Cmcm ScSi(111) on F-43m AlSb(110) by ML-r²SCAN+rVV10 with HSE06 band edges (remark: this method failed a lab check) → Schottky barrier to the conduction band 0.88 eV
P6422 TaSi2 (10-10) on top of Pm-3m Ca3SnO (110) by ML-r²SCAN+rVV10 with HSE06 band edges (remark: this method failed a lab check) → Schottky barrier to the conduction band 0.59 eV
I4/mmm TiAl3(112) on Fdd2 Au2O3(010), fit 2 by ML-r²SCAN+rVV10 with HSE06 band edges (remark: this method failed a lab check) → Schottky barrier to the conduction band 1.07 eV
P63/mmc Re (10-10) on top of I4/mmm Ca4Bi2O (001) by ML-r²SCAN+rVV10 with HSE06 band edges (remark: this method failed a lab check) → Schottky barrier to the conduction band 0.50 eV